Estimates, from a fitted model

Columns: ML-estimated enthalpy of formation [eV/atom]; ML-estimated highest phonon frequency [cm⁻¹]; ML-estimated bulk modulus [GPa]; ML-estimated volume per atom [Å³ per atom]
MgFe12S19 | -0.59 420 83 16.48
Cu2SO3 | -0.9 930 51 12.86
K2HgTe2 | -0.8 170 16.8 37.7
RuGe2 (C2/m) | -0.27 310 171 15.35
CoGd | -0.17 200 65 20.1
AlRh3 | -0.52 300 222 13.70
Ni15Si4 | -0.39 360 207 10.77
Gd2Cd3Pt3F24 | -2.4 630 36.3 14.14